| compound | symmetry | system | functional | isotope-pure lattice thermal conductivity (LTC) [W/mK] |
|---|---|---|---|---|
| Bi2NiS6Si | #2 | temperature: 300 K | ML-r2SCAN+rVV10 | 1.35 |
| Ca2NiMoO6 (calcium nickel molybdenum oxide) | #14 | temperature: 300 K | ML-r2SCAN+U | 5.1 |
| AuIn6LaSe13Sn3 | #29 | temperature: 300 K | ML-r2SCAN+rVV10 | 0.47 |
| Ba3Sc2MoS9 | P-3m1 | at 300 K | ML-r2SCAN | 1.96 |